These calculated values have been blurred a little, so none is exact

{"formula": "α-quartz SiO2", "case": "single O vacancy with S occupying one O site as its nearest neighbour", "xc": "approximate HSE06", "remark": "S_O–v_O(-2) has rearranged away from the named sites; the host may rearrange around S_O–v_O(-2)", "-1/-2 ionization level above the VBM [eV]": 7.76}
{"formula": "monoclinic ZrO2", "case": "Ta_Zr-V_Zr complex", "xc": "approximate HSE06", "remark": "the host may rearrange around Ta_Zr–v_Zr(0); the host may rearrange around v_Zr(-1); v_Zr can rearrange into a lower defect", "binding energy of the 0 complex [eV]": 0.94}
{"formula": "HfZrO4", "sg": "Pc", "case": "nearest-neighbour configuration of an extra H atom between lattice sites and W on the Hf sublattice, an ordered alloy", "xc": "approximate HSE06", "remark": "some electrons of W_Hf–H_i(-3) may be the host's own; some electrons of W_Hf–H_i(-5) may be the host's own; W_Hf–H_i(-5) may not be converged; the host may rearrange around W_Hf–H_i(-5)", "thermodynamic -3/-5 level above the valence band [eV]": 5.12}
{"formula": "monoclinic HfO2", "case": "first-neighbour pair formed by La substituting for Hf and C occupying one O site", "xc": "approximate HSE06", "transition level above valence band (-2/-3) [eV]": 3.98}